Task: estimate the ML-r2SCAN result for the SeO3 (21-31) surface (R-3c, #167).
Answer: ionization potential 8.0 eV

Task: estimate the ML-r2SCAN result for the (10-13) surface of La3AuSiS7 (P63).
Answer: ionization potential 5.3 eV

Q: What does ML-r2SCAN give for the Ba2AuBr3 (100) surface (P21/m, #11)?
A: The ionization potential is 5.1 eV.

Q: What does ML-r2SCAN+D4 give for the SnGe2I6 (0001) surface (R-3, #148)?
A: The ionization potential is 5.9 eV.

Q: What does ML-r2SCAN give for the LiNbSO6 (110) surface (P42nm, #102)?
A: The ionization potential is 8.0 eV.

Q: What does ML-r2SCAN give for the YAlO3 (112) surface (Pnma, #62)?
A: The ionization potential is 6.7 eV.

Q: What does ML-r2SCAN give for the (0001) surface of KZn2InO4 (R-3m)?
A: The ionization potential is 1.4 eV.

Q: What does ML-r2SCAN+U give for the (10-10) surface of Ca3MgCdO5 (P3m1)?
A: The ionization potential is 4.6 eV.

Q: What does ML-r2SCAN+rVV10 give for the Cs3GeSe3 (11-1) surface (C2/c, #15)?
A: The ionization potential is 3.4 eV.

Task: estimate the ML-r2SCAN+rVV10 result for the Bi2SiS5 (011) surface (P21/c, #14).
Answer: ionization potential 6.0 eV

Q: What does ML-r2SCAN give for the Zr2MoO6 (100) surface (P21/c, #14)?
A: The ionization potential is 5.1 eV.

Task: estimate the ML-r2SCAN result for the AlVO4 (110) surface (F-43m, #216).
Answer: ionization potential 8.2 eV

Task: estimate the ML-r2SCAN result for the (001) surface of Fr4Hg3ZnIn2Ga2Te12 (C2/c).
Answer: ionization potential 4.5 eV

Task: estimate the ML-r2SCAN result for the (013) surface of La2S3 (Pnma).
Answer: ionization potential 5.3 eV

Q: What does ML-r2SCAN+U+rVV10 give for the MgCrO4 (010) surface (P-1, #2)?
A: The ionization potential is 7.8 eV.

Q: What does ML-r2SCAN give for the NaCaBO3 (110) surface (Pc, #7)?
A: The ionization potential is 4.3 eV.

Q: What does ML-r2SCAN give for the Sc15Tl9Ni2O38 (010) surface (Cm, #8)?
A: The ionization potential is 5.6 eV.

Q: What does ML-r2SCAN give for the Ca4ZrN4 (1-12) surface (P-1, #2)?
A: The ionization potential is 2.5 eV.

Q: What does ML-r2SCAN give for the Yb3ScO6 (111) surface (Ia-3, #206)?
A: The ionization potential is 5.2 eV.

Q: What does ML-r2SCAN+rVV10 give for the CeSeO (132) surface (Immm, #71)?
A: The ionization potential is 5.3 eV.

Task: estimate the ML-r2SCAN result for the Tl3PS4 (102) surface (Pnma, #62).
Answer: ionization potential 5.2 eV

Q: What does ML-r2SCAN give for the ErMoO4Br (001) surface (P-1, #2) (remark: 4f levels left out)?
A: The ionization potential is 7.8 eV.

Task: estimate the ML-r2SCAN result for the CaTiO3 (001) surface (Pbam, #55).
Answer: ionization potential 6.3 eV

Q: What does ML-r2SCAN give for the Pd2Fe2O5 (100) surface (Pmma, #51)?
A: The ionization potential is 5.1 eV.

Q: What does ML-r2SCAN+rVV10 give for the La6TeO12 (0001) surface (R-3, #148)?
A: The ionization potential is 5.7 eV.

Q: What does ML-r2SCAN+U give for the BaSCl (310) surface (C2/m, #12)?
A: The ionization potential is 5.0 eV.

Task: estimate the ML-r2SCAN+rVV10 result for the Rb2HgTe (110) surface (Fm-3m, #225).
Answer: ionization potential 3.8 eV

Q: What does ML-r2SCAN give for the (001) surface of RbBa2ReO6 (P21/c)?
A: The ionization potential is 3.5 eV.

Q: What does ML-r2SCAN give for the HgS (100) surface (F-43m, #216)?
A: The ionization potential is 5.7 eV.

Q: What does ML-r2SCAN give for the KAgB4P2O12 (131) surface (C2/m, #12)?
A: The ionization potential is 6.0 eV.

Q: What does ML-r2SCAN give for the Pb3Ti2Te2O12 (010) surface (Cc, #9)?
A: The ionization potential is 6.2 eV.

Q: What does ML-r2SCAN give for the Y2Nb4Mo2O17 (0001) surface (P321, #150)?
A: The ionization potential is 5.7 eV.